These calculated values have been blurred a little, so none is exact

With approximate HSE06, we obtain for the Zr_Sc-V_O complex in bixbyite Sc2O3 a position of the +3/+2 level above the VBM of 3.14 eV.
With approximate HSE06, we obtain for B in place of one Al atom paired with the N vacancy in wurtzite AlN in P63mc (remark: B_Al–v_N can rearrange into a lower defect) a ε(0/-1) − E_V of 5.25 eV.
Calculations on O at a C site in cubic diamond (C) with approximate HSE06 yield a position of the -1/-2 level above the VBM of 4.84 eV.
Calculations on a missing tungsten atom beside a vacant sulfur site in bulk 2H-WS2 with approximate HSE06 (remark: v_S–v_W(-3) may not be converged; at or just beyond a band edge in HSE06) yield a ε(-2/-3) − E_V of 1.15 eV.
With approximate HSE06, we obtain for the N-on-Se substitution in the first coordination shell of a vacancy left by a missing Se atom in zinc-blende ZnSe a position of the +1/-1 level above the VBM of 1.56 eV.
Calculations on a nearest-neighbor pair of tungsten at a hafnium site and substitutional aluminum on the hafnium sublattice in HfZrO4 in Pc (an ordered alloy) with approximate HSE06 (remark: some electrons of Al_Hf–W_Hf(-4) may be the host's own; Al_Hf–W_Hf(-4) may not be converged) yield a position of the -2/-4 level above the VBM of 4.53 eV.
Calculations on the Be_Ga-V_Ga pair in In0.5Ga0.5As, with In and Ga in alternate (001) planes (the real alloy is mostly random) with approximate HSE06 (remark: Be_Ga–v_Ga(0) can rearrange into a lower defect; the host may rearrange around Be_Ga–v_Ga(0); Be_Ga–v_Ga(-1) can rearrange into a lower defect; Be_Ga–v_Ga can rearrange into a lower defect) yield a ε(0/-1) above the valence band maximum of 0.05 eV.
Calculations on C on O's site next to Ga on Zr's site in monoclinic ZrO2 with approximate HSE06 (remark: the host may rearrange around C_O–Ga_Zr(+5); C_O–Ga_Zr(+5) may not be converged) yield a +5/+3 thermodynamic level (from VBM) of 1.83 eV.